Estimates from a network trained on simulations:

## Be10Zn6Cd6Te9S13 (space group Cc, #9)
ML-r2SCANh results
remark: without LO-TO splitting
highest phonon wavenumber at q = 0 (without LO–TO splitting): 589 cm-1

## Ca2Rh2Bi (space group C2/c)
ML-DFT (r2SCAN) results
remark: without LO-TO splitting
highest phonon wavenumber at q = 0 (without LO–TO splitting): 217 cm-1

## Ba3SrAg4S6 (space group C2/m)
ML-r2SCAN+rVV10 results
remark: without LO-TO splitting
highest phonon wavenumber at q = 0 (without LO–TO splitting): 286 cm-1

## Ba5Ca4Y4Mn4O21 (space group I4/m, #87)
ML-r2SCAN+U results
remark: without LO-TO splitting
highest phonon wavenumber at q = 0 (without LO–TO splitting): 677 cm-1

## Na2BaMgV2O8 (space group C2/c, #15)
ML-DFT (r2SCAN) results
remark: without LO-TO splitting
highest phonon wavenumber at q = 0 (without LO–TO splitting): 932 cm-1

## Sr2ErCu2GaO7 (space group Ima2, #46)
ML-DFT (r2SCAN) results
remark: without LO-TO splitting
highest phonon wavenumber at q = 0 (without LO–TO splitting): 698 cm-1

## AuAlS2 (space group Ibam, #72)
ML-HSEsol results
remark: without LO-TO splitting
highest phonon wavenumber at q = 0 (without LO–TO splitting): 501 cm-1

## K4BaMn2Pt2O7 (space group P2_1/c, #14)
ML-DFT (r2SCAN) results
remark: without LO-TO splitting
highest phonon wavenumber at q = 0 (without LO–TO splitting): 725 cm-1